Within ML-r2SCAN+rVV10, the (20-1) surface of Bi4K3Lu2 (space group #12) is found to have a WF of 2.85 eV.

Within ML-DFT-HSE06, the (001) surface of Pb2Ag2ThS5 (space group C2/m) (from the bulk band edges) is found to have an E_vac − E_VBM of 5.19 eV.

Within ML-DD-RSH-CAM, Te vacancy in C6H14S2Te (space group P-1) (remark: further charges may be stable) is found to have a (-1/0) acceptor level above the valence band of 3.60 eV.

Within ML-r2SCAN+U and HSE06, AlNiO6Te (space group #102) is found to have a static relative permittivity of 12.0.